Estimates for ideal, clean interfaces

compound  functional  remark  work of separation [J m⁻²]
Nb3Pt(100) covered by Au(111)  ML-r2SCAN+rVV10  -  3.72
RbBr(100) covered by Al(100)  ML-r2SCAN+rVV10  this method failed a lab check: work of separation  0.24
Nb3Sn(111) covered by VH2(111)  ML-r2SCAN+rVV10  -  2.72
LaOF(101) covered by InP(111)B  ML-r2SCAN+rVV10  -  0.7
TiS3(001) covered by SrCO3(101)  ML-r2SCAN+rVV10  -  0.27
CaTi2O4(021) covered by cubic TaN(100)  ML-r2SCAN+rVV10  -  3.02
HfW2(100) covered by PtGe(001)  ML-r2SCAN+rVV10  -  4.36
MgF2(100) covered by HfB2(10-11)  ML-r2SCAN+rVV10  this method failed a lab check: work of separation  1.38
NiAl(110) on Mo-ended Mo3Si(110) (A15 structure)  ML-r2SCAN+rVV10  this method has passed no lab check, and failed one on pairs that react  4.17
CuGaSe2(101) covered by Sm2O2S(0001)  ML-r2SCAN+rVV10  -  0.58
TiH2(101) covered by YbSi2(10-11)  ML-r2SCAN+rVV10  -  1.7
BP(110) covered by ZrTe3(10-1)  ML-r2SCAN+rVV10  this method failed a lab check: work of separation  0.69